Surrogate-model predictions

Formula  Space group  Case  Method  Result
monoclinic HfO2  -  Li at a Hf site paired with a Na_Hf substitution  estimated HSE06  binding energy (positive if they attract) (between neutral defects) 1.47 eV
w-AlN  -  complex of Mg at an Al site and a Sc atom occupying an Al site  ML-HSE06  binding energy (positive if they attract) (between neutral defects) 0.04 eV
2H-MoS2  -  complex of substitutional Zr on the Mo site and the H interstitial at nearest-neighbour separation  ML-HSE06  binding energy (positive if they attract) (Zr_Mo(-2) + H_i(+1) → Zr_Mo–H_i(-1)) 1.09 eV
α-quartz SiO2  -  complex of P at a site normally held by Si and the K_Si substitutional defect at nearest-neighbour separation  ML-estimated HSE06  charge-neutral pair binding energy 6.57 eV
monoclinic ZrO2  -  Si occupying one Zr site with Ag at a site normally held by Zr as its nearest neighbour  ML-HSE06  binding energy associated with Ag_Zr(-3) + Si_Zr(0) → Ag_Zr–Si_Zr(-3) 0.89 eV
wurtzite GaN  -  substitutional lithium on the gallium sublattice paired with a rhenium atom occupying a gallium site  ML-predicted HSE06  binding energy (Fermi level at the conduction band's bottom) 0.44 eV
wurtzite ZnO  -  nearest-neighbor pair of an O interstitial and substitutional N on the O sublattice  surrogate HSE06  complex binding energy for total charge -1 0.2 eV
theta-Al2O3  -  Ta on Al's site next to interstitial H  ML-predicted HSE06  binding energy (positive if they attract) (Ta_Al(+1) + H_i(-1) → Ta_Al–H_i(0)) 1.72 eV
c-Si  -  Au on Si's site next to interstitial Co  estimated HSE06  binding energy for all-neutral constituents 1.45 eV
C  Fd-3m  1NN complex of a single Se atom replacing C with As at a site normally held by C  estimated HSE06  binding energy (positive if they attract) (As_C(+1) + Se_C(+2) → As_C–Se_C(+3)) -3.57 eV
monoclinic Ga2O3  -  complex of S in place of one O atom and a Na interstitial  estimated HSE06  binding energy of the complex formed via S_O(+2) + Na_i(+1) → S_O–Na_i(+3) -0.5 eV